Estimated by a model fitted to DFT

Q: What does estimated HSE06 give for the Al_C-Ge_Si pair in 4H-SiC in P63mc?
A: The binding energy of the complex formed via Al_C(-1) + Ge_Si(0) → Al_C–Ge_Si(-1) is -0.02 eV.

Task: estimate the ML-estimated HSE06 result for the Re_Al-Al_i pair in θ-Al2O3 in C2/m.
Answer: E_B (neutral) 3.22 eV

Q: What does ML-estimated HSE06 give for a Cu_Zn substitution beside carbon at an oxygen site in B4 ZnO?
A: The reaction energy gain for C_O(+4) + Cu_Zn(0) → C_O–Cu_Zn(+4) is 1.22 eV.

Q: What does estimated HSE06 give for a complex of the H_i defect and an extra Ni atom between lattice sites at nearest-neighbour separation in bixbyite In2O3?
A: The binding energy, neutral complex from neutral partners is 0.27 eV.

Task: estimate the ML-estimated HSE06 result for Li on the Zr sublattice paired with the F_O substitutional defect at nearest-neighbour distance in monoclinic ZrO2.
Answer: reaction energy gain for F_O(+1) + Li_Zr(0) → F_O–Li_Zr(+1) 0.6 eV

Task: estimate the ML-predicted HSE06 result for C on As's site next to Fe on Al's site in zinc-blende AlAs in F-43m.
Answer: binding energy for C_As(-1) + Fe_Al(+1) → C_As–Fe_Al(0) 0.49 eV

Task: estimate the surrogate HSE06 result for an extra, interstitial Fe atom beside a Sr_Hf substitution in monoclinic HfO2.
Answer: complex binding energy, Sr_Hf(-2) + Fe_i(+2) → Sr_Hf–Fe_i(0) 1.42 eV

Task: estimate the surrogate HSE06 result for La on Sc's site next to S on O's site in cubic Sc2O3 in Ia-3.
Answer: binding energy (positive if they attract) (between neutral defects) 0.24 eV

Q: What does estimated HSE06 give for interstitial Na next to interstitial O in alpha-quartz SiO2 in P3221?
A: The binding energy (positive if they attract) (Na_i(+1) + O_i(0) → Na_i–O_i(+1)) is 0.22 eV.

Q: What does ML-estimated HSE06 give for the Na_Ga-N_i complex in wurtzite GaN?
A: The binding energy associated with Na_Ga(-2) + N_i(+1) → Na_Ga–N_i(-1) is 1.83 eV.

Q: What does estimated HSE06 give for a F interstitial beside a missing As atom in zinc-blende GaAs?
A: The binding energy (positive if they attract) (Fermi level at mid-gap) is 1.62 eV.

Q: What does surrogate HSE06 give for a complex of Mn on the Al sublattice and interstitial Co at nearest-neighbour separation in wurtzite AlN?
A: The binding energy with the Fermi level at mid-gap is 1.11 eV.

Q: What does surrogate HSE06 give for I on O's site next to interstitial Ni in rutile TiO2?
A: The energy lowering upon pairing, I_O(+1) + Ni_i(+1) → I_O–Ni_i(+2) is -0.02 eV.

Q: What does ML-estimated HSE06 give for the P_Ge-Mn_i pair in zinc-blende SiGe in F-43m (an ordered alloy)?
A: The charge-conserving binding energy for P_Ge(+1) + Mn_i(+1) → P_Ge–Mn_i(+2) is -0.21 eV.

Task: estimate the ML-estimated HSE06 result for an empty Te lattice site and the Y-on-Cd substitution side by side in sphalerite-type CdTe.
Answer: neutral binding energy 0.38 eV

Q: What does ML-estimated HSE06 give for the first-neighbour pair formed by a vacancy left by a missing In atom and Li on the Ga sublattice in In0.5Ga0.5As, with In and Ga in alternate (001) planes (the real alloy is mostly random)?
A: The binding energy of the -1 complex is 0.89 eV.

Q: What does ML-HSE06 give for Y substituting for Cu adjacent to an extra Cr atom between lattice sites in cuprite Cu2O?
A: The binding energy at E_F = the valence band's top is -1.61 eV.

Task: estimate the ML-estimated HSE06 result for Na on Mg's site next to interstitial Mn in rock-salt MgO.
Answer: binding energy (positive if they attract) (Na_Mg(-1) + Mn_i(+2) → Na_Mg–Mn_i(+1)) 1.12 eV

Q: What does ML-estimated HSE06 give for the C_B-F_N complex in h-BN?
A: The neutral-state association energy is 1.63 eV.

Task: estimate the ML-predicted HSE06 result for an Ag atom occupying a Si site next to substitutional As on the Si sublattice in diamond cubic Si in Fd-3m.
Answer: neutral binding energy 1.42 eV

Q: What does estimated HSE06 give for Co on C's site next to N on C's site in diamond?
A: The binding energy (Fermi level at mid-gap) is 3.02 eV.

Task: estimate the ML-HSE06 result for Sr at a site normally held by Mo directly beside the Ca-on-Mo substitution in 2H-MoS2.
Answer: energy gain upon Ca_Mo(-1) + Sr_Mo(-1) → Ca_Mo–Sr_Mo(-2) 0.91 eV

Q: What does estimated HSE06 hybrid DFT give for the complex formed by Ca replacing Y and interstitial vanadium in cubic yttrium oxide in Ia-3?
A: The binding energy of the complex for Ca_Y^{-} + vanadium_i^{3+} → (Ca_Y–vanadium_i)^{2+} (energy released on pairing) is 1.25 eV.

Task: estimate the surrogate HSE06 result for one O atom in place of a host S atom directly beside Sc on the W sublattice in bulk 2H-WS2.
Answer: charge-conserving binding energy for O_S(0) + Sc_W(-2) → O_S–Sc_W(-2) 0.54 eV

Q: What does ML-predicted HSE06 give for Ca in place of one Al atom next to a Sc_La substitution in rhombohedral LaAlO3?
A: The fixed-charge binding energy (q = +1) is 0.75 eV.

Q: What does estimated HSE06 give for I substituting for O and an extra Cu atom between lattice sites side by side in A-type La2O3?
A: The binding energy with pair and constituents neutral is 1.32 eV.

Task: estimate the surrogate HSE06 result for the Al_In-Re_Zn pair in InGaZnO4 in P2/m (an ordered alloy).
Answer: binding energy (positive if they attract) (Al_In(0) + Re_Zn(+4) → Al_In–Re_Zn(+4)) -0.01 eV

Q: What does ML-predicted HSE06 give for the first-neighbour pair formed by Ga substituting for Ge and Sc occupying one Ge site in rutile GeO2?
A: The binding energy (positive if they attract) (Ga_Ge(-1) + Sc_Ge(-1) → Ga_Ge–Sc_Ge(-2)) is -0.41 eV.

Q: What does ML-estimated HSE06 give for Mg on Zr's site next to Si on Hf's site in HfZrO4 in Pc (an ordered alloy)?
A: The fixed-charge binding energy (q = 0) is 1.31 eV.

Q: What does ML-estimated HSE06 give for a nearest-neighbor pair of tantalum substituting for indium and a silicon atom occupying an indium site in zinc-blende InP in F-43m?
A: The reaction energy gain for Si_In(+1) + Ta_In(+2) → Si_In–Ta_In(+3) is -0.54 eV.

Task: estimate the ML-HSE06 result for Sn on the Ca sublattice next to a single Cl interstitial in fluorite CaF2.
Answer: binding energy for Sn_Ca(-2) + Cl_i(-1) → Sn_Ca–Cl_i(-3) -0.19 eV

Task: estimate the surrogate HSE06 result for interstitial K next to interstitial Mn in β-Si3N4.
Answer: binding energy (positive if they attract) (Fermi level at the valence band's top) -1.22 eV